Estimates, from a fitted model

ML-estimated band gap [eV]:
ErCr(TlS3)2: 1.1
CdBIO2 (I4/mmm, tetragonal): 3.6
Mg0.01Ca0.99BPO5: 7.8
SrMg2GaN3: 2.7
LaBiAg2: 0.23
Li4Ir6S11: 1.0
Tl4SnI6 (Pbam, orthorhombic): 2.1
Sr0.96Eu0.04Al12O19 (P6_3/mmc, hexagonal): 7.4
Zn(YO3)2: 4.6
ZnMnIn4S8: 2.0
Cd3TeAs4: 0.45
YAgS2: 2.6
Gd3V3PbO13: 3.2
Mn2PbO4: 1.5
Ba2SmIn0.6Ga0.4Te5: 1.2
Cd3As0.2P1.8: 0.52
AuClP1.2As0.8S6 (P-1, triclinic): 1.9
Cd0.97Zn0.03F2: 6.9
La4FeP2S10: 1.5
K0.6Na1.4PtS2: 1.7
Cl3N10Na13P4: 3.8
Ce6O4BrN3: 1.9
Zn0.3Cd2.7P2: 0.79
In0.1Ga0.9Sb: 0.63
Bi1.94Sb0.06P3Se9: 1.4
YCrGeO5: 3.2
Al1.96In0.04Se3 (Cc, monoclinic): 3.1
KCs2BiS3: 2.3
RbMgN: 1.6
MoS1.57Se0.43 (P6_3/mmc, hexagonal): 1.8
Lu2.95Yb0.05Al5O12: 6.6
Pr2CoMnO6: 1.2